{"formula": "In₂Ca₃N₄", "sg": "C2/c, No. 15", "case": "N self-interstitial (Nᵢ), in the growth environment that most promotes this defect", "xc": "ML-r²SCAN with HSE06 band edges", "remark": "further charges may be stable", "formation energy with Fermi level in mid gap [eV]": 2.44}
{"formula": "BiCaS₂F", "sg": "P1̄, No. 2", "case": "substitutional Sn on the Bi site (SnBi), in the growth environment that most promotes this defect", "xc": "ML-r²SCAN with HSE06 band edges", "remark": "further charges may be stable", "formation energy with Fermi level in mid gap [eV]": 0.67}
{"formula": "K3TaTe2S2", "sg": "Fmm2", "case": "Hf on K's site", "xc": "an ML model of the study of a defect (r²SCAN, against HSE06's band edges, with one trapped carrier's self-interaction removed)", "remark": "further charges may be stable", "defect's formation energy in mid-gap, under the growth that favours it [eV]": 2.99}
{"formula": "V₂Be₂ZnO₈", "sg": "P3̄, No. 147", "case": "O vacancy (Vac_O), in the growth environment that most promotes this defect", "xc": "ML-r²SCAN with HSE06 band edges", "remark": "further charges may be stable", "formation energy with Fermi level in mid gap [eV]": 1.64}
{"formula": "ZnMg₃Te₄", "sg": "P4̄3m, No. 215", "case": "substitutional Li on the Mg site (LiMg), in the growth environment that most promotes this defect", "xc": "ML-r²SCAN+rVV10 with HSE06 band edges", "remark": "further charges may be stable", "formation energy with Fermi level in mid gap [eV]": 0.16}
{"formula": "Sn₂P₂Se₆", "sg": "P2₁/c, No. 14", "case": "substitutional As on the Se site (AsSe), in the growth environment that most promotes this defect", "xc": "ML-r²SCAN+rVV10 with HSE06 band edges", "remark": "further charges may be stable", "formation energy with Fermi level in mid gap [eV]": 0.53}
{"formula": "cubic W₂HfO₈", "case": "substitutional Zn on the Hf site (ZnHf), in the growth environment that most promotes this defect", "xc": "ML-r²SCAN with HSE06 band edges", "remark": "further charges may be stable", "formation energy with Fermi level in mid gap [eV]": 2.27}
{"formula": "Hg₂MgS₃", "sg": "Imm2, No. 44", "case": "H interstitial defect (Hᵢ)", "xc": "an ML model of the study of a defect (r²SCAN+rVV10, against HSE06's band edges)", "remark": "further charges may be stable", "defect's formation energy in mid-gap, under the growth that favours it [eV]": 0.71}
{"formula": "CaZnP14", "sg": "Pnma", "case": "C on P's site, in the growth that favours it most", "xc": "ML-r²SCAN+rVV10 with HSE06 band edges", "remark": "further charges may be stable", "formation energy with Fermi level in mid gap [eV]": 1.77}
{"formula": "In₂Ba₃O₆", "sg": "I4/mmm, No. 139", "case": "substitutional N on the O site (NO), in the growth environment that most promotes this defect", "xc": "ML-r²SCAN with HSE06 band edges", "remark": "further charges may be stable", "formation energy with Fermi level in mid gap [eV]": 2.54}
{"formula": "Ba₂SiO₄", "sg": "I4/mmm, No. 139", "case": "H interstitial defect (Hᵢ)", "xc": "an ML model of the study of a defect (r²SCAN, against HSE06's band edges, with one trapped carrier's self-interaction removed)", "remark": "further charges may be stable", "defect's formation energy in mid-gap, under the growth that favours it [eV]": 1.21}
{"formula": "SrY2O4", "sg": "Fd-3m", "case": "Zr on Y's site, in the growth that favours it most", "xc": "ML-r²SCAN with HSE06 band edges", "remark": "further charges may be stable", "formation energy with Fermi level in mid gap [eV]": -1.34}
{"formula": "Sn₇Ti₃O₂₀", "sg": "Cmmm, No. 65", "case": "substitutional F on the O site (FO), in the growth environment that most promotes this defect", "xc": "ML-r²SCAN with HSE06 band edges", "remark": "further charges may be stable", "formation energy with Fermi level in mid gap [eV]": -0.72}
{"formula": "Cd₃SeS₂", "sg": "Fdd2, No. 43", "case": "substitutional P on the S site (PS), in the growth environment that most promotes this defect", "xc": "ML-r²SCAN+rVV10 with HSE06 band edges", "remark": "further charges may be stable", "formation energy with Fermi level in mid gap [eV]": 1.08}
{"formula": "InAl3As4", "sg": "P-43m", "case": "Na on Al's site", "xc": "an ML model of the study of a defect (r²SCAN, against HSE06's band edges, with one trapped carrier's self-interaction removed)", "remark": "further charges may be stable", "defect's formation energy in mid-gap, under the growth that favours it [eV]": 1.81}
{"formula": "Ag2Ga2Te3S", "sg": "C2", "case": "P on S's site, in the growth that favours it most", "xc": "ML-r²SCAN+rVV10 with HSE06 band edges", "remark": "further charges may be stable", "formation energy with Fermi level in mid gap [eV]": 0.55}
{"formula": "AlGaSrTe₄", "sg": "P4/nbm, No. 125", "case": "substitutional Fe on the Ga site (FeGa), in the growth environment that most promotes this defect", "xc": "ML-r²SCAN+rVV10 with HSE06 band edges", "remark": "further charges may be stable", "formation energy with Fermi level in mid gap [eV]": 0.44}
{"formula": "WSrO₄", "sg": "P2₁/c, No. 14", "case": "substitutional Li on the Sr site (LiSr), in the growth environment that most promotes this defect", "xc": "ML-r²SCAN with HSE06 band edges", "remark": "further charges may be stable", "formation energy with Fermi level in mid gap [eV]": 0.97}
{"formula": "Ag2In2SSe3", "sg": "C2", "case": "Se vacancy, in the growth that favours it most", "xc": "ML-r²SCAN+rVV10 with HSE06 band edges", "remark": "further charges may be stable", "formation energy with Fermi level in mid gap [eV]": 1.57}
{"formula": "Be₅Te₃S₂", "sg": "I4̄m2, No. 119", "case": "Te self-interstitial (Teᵢ), in the growth environment that most promotes this defect", "xc": "ML-r²SCAN with HSE06 band edges", "remark": "further charges may be stable", "formation energy with Fermi level in mid gap [eV]": 4.15}
{"formula": "BeP₂", "sg": "C2/c, No. 15", "case": "substitutional C on the P site (CP), in the growth environment that most promotes this defect", "xc": "ML-r²SCAN with HSE06 band edges", "remark": "further charges may be stable", "formation energy with Fermi level in mid gap [eV]": 1.69}
{"formula": "spinel CdSc₂Se₄", "case": "Se vacancy (VSe)", "xc": "an ML model of the study of a defect (r²SCAN, against HSE06's band edges)", "remark": "further charges may be stable", "defect's formation energy in mid-gap, under the growth that favours it [eV]": 0.80}
{"formula": "Ga₂YAs₃", "sg": "Cc, No. 9", "case": "substitutional Si on the Ga site (SiGa), in the growth environment that most promotes this defect", "xc": "ML-r²SCAN+rVV10 with HSE06 band edges", "remark": "further charges may be stable", "formation energy with Fermi level in mid gap [eV]": 0.48}
{"formula": "CuLaSe₂", "sg": "P2₁/c, No. 14", "case": "substitutional Co on the Cu site (CoCu), in the growth environment that most promotes this defect", "xc": "ML-r²SCAN with HSE06 band edges", "remark": "further charges may be stable", "formation energy with Fermi level in mid gap [eV]": 0.60}